| crystal | symmetry | case | method | remark | result |
|---|---|---|---|---|---|
| film of W (110) on SrO-ended SrTiO3 (001) (cubic perovskite structure) | - | - | ML-r2SCAN+rVV10 | this method failed a lab check | work of interfacial separation per unit area 1.2 J/m2 |
| Mo3Bi2Te3 | C2/m, No. 12 | neutral v_Mo, Mo-rich conditions | ML-r2SCAN+rVV10 | - | energy of formation 1.8 eV |
| CoNa5O2Se | P4/mmm, No. 123 | - | ML-HSE | - | predicted bandgap energy 2.6 eV |
| Pb(111) on YF3(111) (β-YF3 structure) | - | - | ML-r2SCAN+rVV10 with HSE06 band edges | - | Φ_Bn 4.0 eV |